Estimates from a network trained on simulations for known or invented materials.

NaGaC4As4 (I41/a, tetragonal) by ML-r2SCAN → hole mass 2.35 m_e
AgClF10 (P21/c, monoclinic) by ML-r²SCAN+rVV10 → hole mass 9.7 m_e
Cs4YSiBTe5 (P-6, hexagonal) by ML-r²SCAN+rVV10 → hole mass 2.72 m_e
NiSO4 (Cmcm) by ML-r²SCAN+U → hole mass 2.68 m_e